Output of a DFT surrogate for real and hypothetical materials (not simulated directly).

With ML-HSE06+SOC, we obtain for GaAs0.8125Sb0.1875/Al0.875Ga0.125As0.4375Sb0.5625 on GaAs0.375P0.625(110) (remark: this method failed a lab check) a VBO (GaAs$_{0.8125}$Sb$_{0.1875}$ relative to Al$_{0.875}$Ga$_{0.125}$As$_{0.4375}$Sb$_{0.5625}$) of -0.04 eV.

Calculations on SrRuTeO$_6$ (space group P312) with ML-r2SCAN+U yield an α$_V$/3 at room temperature of 6.4 ×10⁻⁶ K⁻¹.

With ML-DFT-HSE06, we obtain for a (102)-oriented Zr$_2$Mn$_3$Al$_{10}$Fe$_5$O$_{30}$ surface (space group P-1) (from the bulk band edges) an ionization potential of 6.09 eV.

Calculations on the TaB$_2$(0001) (P6/mmm)/Na$_2$PtO$_2$(011) (Immm) interface with ML-r2SCAN+rVV10 with HSE06 band edges (remark: this method failed a lab check) yield an n-type barrier height of 2.39 eV.

Calculations on TlScZr$_2$S$_6$ (space group P-31m) with ML-DFT-r2SCAN yield a modulus of rigidity of 17.7 GPa.

With an ML model of the study of a defect (r2SCAN+rVV10, against HSE06's band edges), we obtain for O at an interstitial site in Rb$_2$Gd$_4$Cu$_4$S$_9$ (space group C2/m) (remark: further charges may be stable) a defect formation energy for a midgap Fermi level, minimized over the allowed atomic chemical potentials of 1.70 eV.

With ML-DFT-r2SCAN, we obtain for a-Zr$_{0.66}$Ca$_{0.26}$B$_{0.08}$O$_{1.7}$ (remark: a learned potential made the glass) a static dielectric constant ε$_0$ of 19.3.

Calculations on Ni$_2$Be$_3$B (space group P6$_3$/mmc) with ML-DFT-r2SCAN yield an estimated band gap of 0.00 eV.

Calculations on LiF(100) (Fm-3m) on a Li$_2$O(111) (Fm-3m) substrate with ML-r2SCAN+rVV10 with HSE06 band edges yield a VBO (LiF relative to Li$_2$O) of -4.16 eV.

Calculations on LiN$_2$ (space group Pmmm) with ML-DFT-r2SCAN yield an estimated band gap of 0.00 eV.

With ML-DFT-r2SCAN, we obtain for Sr4Ca3Lu8MgO20 (space group P-1) an ε$_s$ of 17.6.

With ML-DFT-r2SCAN, we obtain for Ba$_5$Mn$_4$As$_2$P$_2$O$_6$ (space group I4/mmm) an E$_f$ of -2.08 eV per atom.